Properties predicted by machine learning for known or invented materials (not calculations)

Sc₅Pd₂In₄ (No. 55), In/Pd site exchange, charge: 0
functional: ML-r2SCAN
antisite pair formation energy (nearby sites): 1.12 eV

Hf₀.₉Be₀.₁O₁.₉/1L WS₂ insulator-semiconductor interface
functional: ML-r2SCAN with hybrid band edges
remark: a learned potential made the glass; this method failed a lab check
conduction band offset (Hf₀.₉Be₀.₁O₁.₉ relative to WS₂): 1.98 eV

Ni₂B on a BP(001) substrate
functional: ML-r2SCAN with HSE06 band edges
remark: this method failed a lab check
electron Schottky barrier: 1.31 eV

solid solution of lanthanum in nickel at a temperature of 750 K
functional: ML-r2SCAN
segregation free energy at grain boundaries (ΔF_seg): -2.19 eV

Hg₂Cd₂ZnSe₅ (No. 119), gallium interstitial (Gaᵢ)
functional: an ML model of the study of a defect (r2SCAN+rVV10, against HSE06's band edges)
remark: further charges may be stable
defect formation enthalpy at mid-gap EF under the growth conditions most favourable to the defect: 0.85 eV

Na₂Mg₂GaCu₅S₇ (No. 14), magnesium-on-gallium antisite defect (MgGa)
functional: ML-r2SCAN with HSE06 band edges
remark: further charges may be stable
(0/1−) defect level above the top of the valence band: 0.23 eV

Bi₂OS₂(001)/SnO₂(100)
functional: ML-r2SCAN+rVV10 with HSE06 band edges
valence band offset (Bi₂OS₂ relative to SnO₂): 2.74 eV

Ti₆Ga₄Fe₂N₅ (No. 13)
functional: ML-r2SCAN
ΔHf: -1.16 eV per atom

KCuPtS3 (C2/m), interstitial Cu, in the growth that favours it most
functional: ML-r2SCAN+rVV10 with HSE06 band edges
remark: further charges may be stable
ΔHf (EF = E_VBM + Eg/2): 0.91 eV

Os(101̄0) contact to 1L WS₂
functional: ML-r2SCAN+rVV10 with HSE06 band edges
remark: this method failed a lab check
electron Schottky barrier: 0.86 eV

ZnAl₂GeN₄ (No. 31)
functional: ML-r2SCAN, without spin-orbit coupling, over all directions
conduction-band effective mass: 0.277 m0

Y₈RhZn₂ (No. 12), (100) face
functional: ML-r2SCAN
H adsorption energy (r2SCAN): -1.11 eV

CuCd3InS5 (C2), (001) surface, from the bulk band edges
functional: ML-r2SCAN
IP: 5.13 eV

FrMgAlF₆ (No. 74)
functional: ML-r2SCAN
ΔHf: -3.74 eV per atom

amorphous 50Al₂O₃–27Sc₂O₃–23Ta₂O₅ (mol%)
functional: an ML model of a learned potential
ρ: 4.72 g/cm³

Sb₆O₁₃(RuO₃)₂ (No. 176), silver at the antimony position (AgSb)
functional: ML-r2SCAN+rVV10 with HSE06 band edges
remark: further charges may be stable
(1+/0) defect level above the top of the valence band: 0.45 eV

C₄H₆O₄ (No. 14)
functional: ML-HSE06
predicted band-gap energy: 6.68 eV

Ru₂Si on a ZnS(110) substrate
functional: ML-r2SCAN
specific interfacial energy: 1.39 J/m^2

Ni₃Ta/HfO₂ interface
functional: ML-r2SCAN
remark: a learned potential made the glass
unrelaxed work of adhesion: 2.39 J/m^2

amorphous Sb₂₆Ge₁₁Te₃₆S₂₇
functional: ML-r2SCAN+rVV10
remark: a learned potential made the glass
E_form: -0.09 eV per atom

Ag₂TeF₆ (No. 136)
functional: ML-r2SCAN
effective mass (holes): 2.45 m0

copper zinc tin sulfide (No. 7)
functional: ML-HSE06
predicted band-gap energy: 1.37 eV

CaSn₀.₂₅Ti₀.₇₅O₃/K₀.₅Na₀.₅SbO₃ heterostructure, strained to SrTiO₃ (001)
functional: an ML model of a dielectric-dependent hybrid + SOC
remark: this method failed a lab check
conduction band offset (K₀.₅Na₀.₅SbO₃ relative to CaSn₀.₂₅Ti₀.₇₅O₃): -2.34 eV

Nb₀.₉Ti₀.₁O₂.₄₅/1L WS₂ insulator-semiconductor interface
functional: ML-r2SCAN with hybrid band edges
remark: a learned potential made the glass; this method failed a lab check
conduction band offset (Nb₀.₉Ti₀.₁O₂.₄₅ relative to WS₂): -0.08 eV

Ag(001)/Ti-terminated Ti₅Si₃(0001) stack
functional: ML-r2SCAN+rVV10
remark: this method failed a lab check
work of separation: 2.40 J/m^2

Ti₉Nb₃ZnGa (No. 186)
functional: ML-r2SCAN
room-temperature resistivity: 156 μΩ-cm

Rb₃CsHg₂F₉ (No. 2)
functional: ML-HSE06
predicted band-gap energy: 0.22 eV

AlAs0.875P0.125/Hg0.6875Zn0.3125S0.75Se0.25 on InP(001)
functional: ML-HSE06 + SOC
remark: this method failed a lab check
conduction band offset (Hg₀.₆₈₇₅Zn₀.₃₁₂₅S₀.₇₅Se₀.₂₅ relative to AlAs₀.₈₇₅P₀.₁₂₅): -1.09 eV

Tb₃Au₃GeSb₃ (No. 161)
functional: ML-r2SCAN
free-carrier plasma frequency: 2.34 eV

Th3Tl2C (Cmmm), (010) surface
functional: ML-r2SCAN
surface energy γ: 0.90 J/m^2

SiGe9Os3C3O2 (P42/mnm), (101) surface
functional: ML-r2SCAN
surface energy γ: 1.39 J/m^2

SrSn2Bi (P21/m)
functional: ML-r2SCAN+rVV10
free-carrier plasma frequency: 4.08 eV